Machine-learned estimates follow: all values approximate what the named method would give, and none is a calculation or measurement. Some random noise has been added.

The ML-r2SCAN number for the work of separation (relaxed separated slabs minus the joined interface, per unit area, with the impurity on its preferred side) of the Au(111)/α-MoB-type MoB(112) interface after the addition of C at a coverage of 0.81 ML (remark: not checked against measurements) is about 0.7 J/m².
With ML-r2SCAN+rVV10, the relaxed adhesion energy (work per area to split the interface, minimized over which surface keeps the impurity) for a layer of Mo(110) on a substrate of Mo2C(101) (ζ-Fe2N structure) with H at an areal density of 8.3 nm^-2 sandwiched between them (remark: this method has passed no lab check, and failed one on pairs that react) is about 3.5 J/m².
Our ML-r2SCAN estimate of the work of separation for the Al(001)/TiO2(110) (rutile structure) interface with 11.5 atoms of H per square nanometre (remark: not checked against measurements) is 1.0 J/m².
The short answer is that the ML-r2SCAN+rVV10 work of separation (relaxed, with the impurity staying on whichever surface gives the lower energy) for TiN(001) on V2C(110) (ζ-Fe2N structure) with 0.33 ML of S where the two meet (remark: this method has passed no lab check, and failed one on pairs that react) is 1.1 J/m².
Evaluating the relaxed adhesion energy (work per area to split the interface, minimized over which surface keeps the impurity) for the Pb(111)/V-ended V2AlC(0001) (211 MAX structure) stack with 9.6 atoms/nm² of C between the layers (remark: this method has passed no lab check, and failed one on pairs that react) with ML-r2SCAN+rVV10 gives about 1.5 J/m².
At the ML-r2SCAN level, the impurity-modified work of separation for W(110) deposited over 5.4e14 C atoms per square centimetre on CaZrO3(001) (orthorhombic perovskite structure) (remark: not checked against measurements) is about 1.3 J/m².
Evaluating the film-substrate work of separation (including relaxation, with the impurity remaining on the surface where it is more stable) for a film of Ag(111) on N-ended Ta2N(11-21) (ε-Fe2N structure) with B at an areal density of 7.8 nm^-2 at the interface (remark: this method has passed no lab check, and failed one on pairs that react) with ML-r2SCAN+rVV10 gives about 1.5 J/m2.
Result for the Cu(001)/pseudobrookite-type Ta3N5(110) interface with a sheet density of 8.9e14 C atoms per cm² (remark: not checked against measurements), ML-r2SCAN level, relaxed work of separation: 0.2 J/m².
Based on ML-r2SCAN, the work of separation (relaxed separated slabs minus the joined interface, per unit area, with the impurity on its preferred side) for RuAl(110)/α-MoB-type MoB(112) with 7.8 atoms of C per square nanometre between film and substrate (remark: not checked against measurements) is estimated at 3.91 J/m².
The ML-r2SCAN functional places the relaxed interfacial work of separation for the Pt(001)/LiNbO3(11-20) (lithium niobate structure) junction incorporating Zr at an areal density of 7.3 nm^-2 (remark: not checked against measurements) at 2.0 J/m2.
The value we adopt for the ML-r2SCAN separation energy per unit area (after relaxation, impurity kept on the side that minimizes the energy) of Co(0001) on rock salt-type BaO(001) with Mg at an areal density of 11.8 nm^-2 trapped beneath the film (remark: not checked against measurements) is 0.6 J/m2.
The ML-r2SCAN+rVV10 prediction for the interfacial work of separation of the Ag(111)-on-Mn5Si3-type Ti5Si3(10-10) interface carrying 7.3 atoms/nm² of S (remark: this method has passed no lab check, and failed one on pairs that react) is about 1.00 J/m².
For reference, the ML-r2SCAN relaxed separation work (lower of the values for leaving the impurity on the film or on the substrate) for the Bi(0001)/OsB2(110) (ruthenium diboride structure) interface with 11.2 Cl atoms per square nanometre (remark: not checked against measurements) is about 0.4 J/m².
The ML-r2SCAN functional places the work of adhesion (energy per area to part the interface into relaxed surfaces, leaving the impurity where the energy is lower) for the TiN(001)/RuSi(110) (caesium chloride structure) boundary decorated with an amount of Mg equivalent to 0.54 ML (remark: not checked against measurements) at about 1.2 J/m².
Based on ML-r2SCAN, the film-substrate work of separation (including relaxation, with the impurity remaining on the surface where it is more stable) for the Ni(001)-on-baddeleyite-type HfO2(001) interface carrying O impurities at 9.5e14 cm⁻² (remark: not checked against measurements) is estimated at 0.9 J/m².
For a film of Pb(001) on WO2(111) (tugarinovite structure) with 1.8 atoms of B per square nanometre at the interface (remark: this method has passed no lab check, and failed one on pairs that react), the work of separation (relaxed separated slabs minus the joined interface, per unit area, with the impurity on its preferred side) at the ML-r2SCAN+rVV10 level of theory is about 0.6 J/m2.
ML-r2SCAN | the Ti(0001)/VSi-ended A15-type V3Si(001) interface with 6.4 Cl atoms per square nanometre (remark: not checked against measurements) | work of separation (relaxed, with the impurity staying on whichever surface gives the lower energy) | 0.6 J/m²
[ML-r2SCAN+rVV10] The impurity-modified work of separation for the In(101)/Al-ended LiAlO2(101) (γ-LiAlO2 structure) boundary decorated with P at 0.56 monolayer coverage (remark: this method failed a lab check: a work of adhesion's change between two substrates) is 1.21 J/m².
